Properties predicted by machine learning for real and hypothetical materials (not first-principles results)

ML-r2SCAN run on tetragonal Mg2SiO4 in I-42d, tetragonal finished: static permittivity = 5.75
ML-r2SCAN with HSE06 band edges run on tetragonal TiO2 in I4_1/amd, tetragonal, cerium-for-titanium substitution (remark: further charges may be stable) finished: transition level above valence band (+1/0) = 0.80 eV
ML-r2SCAN+U run on Zr2V5ZnO15 in P-42m finished: hole mass = 11.3 m_e
ML-r2SCAN run on monoclinic Li2TlBi3S6 in C2/m, monoclinic finished: estimated band gap = 0.96 eV